Q: What does ML-r2SCAN+rVV10 with HSE06 band edges give for single-layer Sb<sub>2</sub>Te<sub>3</sub> supported on VN(100) (remark: this method failed a lab check)?
A: The E<sub>c</sub> − E<sub>F</sub> at the interface is -0.31 eV.

Q: What does ML-HSE06 + SOC give for a Mg<sub>0.0625</sub>Cd<sub>0.125</sub>Zn<sub>0.8125</sub>O/Ga<sub>0.6875</sub>Al<sub>0.3125</sub>N heterostructure grown on ZnO(0001) (remark: this method failed a lab check)?
A: The valence-band edge of Mg<sub>0.0625</sub>Cd<sub>0.125</sub>Zn<sub>0.8125</sub>O above that of Al<sub>0.3125</sub>Ga<sub>0.6875</sub>N is 0.22 eV.